# Machine-learning estimates for materials that may not exist (not simulated directly)

ML-r2SCAN meta-GGA run on BiPtTe [Pca21] finished: second-order elastic constant C33 = 153 GPa
ML-r2SCAN meta-GGA run on Ga14Cu6Sb7 [P-3m1] finished: second-order elastic constant C33 = 106 GPa
ML-r2SCAN meta-GGA run on Rh2Zn [C2/m] finished: second-order elastic constant C33 = 349 GPa
ML-r2SCAN meta-GGA run on Mg3InGa2 [P4/mmm] finished: second-order elastic constant C33 = 81 GPa
ML-r2SCAN meta-GGA run on Y4GaCu2Pt [Cc] finished: second-order elastic constant C33 = 109 GPa
ML-r²SCAN+rVV10 run on C9H7ClO4Sc [C2/c] finished: second-order elastic constant C33 = 31 GPa
ML-r2SCAN meta-GGA run on PtZr(SeO4)2 [P-1] finished: second-order elastic constant C33 = 88 GPa
ML-r2SCAN meta-GGA run on HfCu2Ag5 [Immm] finished: second-order elastic constant C33 = 165 GPa